Estimates, from a fitted model

Table. ML-estimated volume per atom V₀ [Å³].
Cu2N2O7, 12.21
Se4VY, 24.3
Ni2Mo3C0.72N0.28, 12.14
sodium mercury fluoride Na2HgF4 (Pnma), 13.91
gold calcium indium oxide AuCa2InO4 (P4/mmm), 14.56
Na4ZnP9H5, 17.82
VSnPt2 intermetallic, 16.24
Ba7GeFe3BrO13 (Pbam), 17.89
Fe2CaAs2HO9, 11.80
rubidium scandium tantalum oxide RbSc2TaO6, 13.49
BaAuIn0.9Sn2.1 intermetallic, 27.5
MoPd3 intermetallic, 14.58
CrP2H2O7, 11.10
Mn2Sr2As2OF2, 17.58
magnesium terbium zirconium oxide MgTb2ZrO6 (P2_1/c), 12.32
cesium cobalt selenide Cs3CoSe3, 38.2
Sr2YTaN4, 16.01
K6Si7Ag6Se14S6, 25.9
Mg3B2Te3H14O16, 9.97
NiB8H5Se2S3, 14.03
tantalum gallium telluride Ta4GaTe8, 26.7
silver selenide AgSe, 22.7
Ga2Li2SiS6 (Cc), 20.4
IrCu intermetallic, 13.05
Ce3CS8, 22.2
SmSr2SbO6, 14.44
Y2NiO4, 12.10
gallium hydride GaH3, 13.24
Nb5P4, 16.12
BaPF5, 15.89
gadolinium niobium silicide GdNb6Si6 (P6/mmm), 16.59
Cr2O2F9, 13.67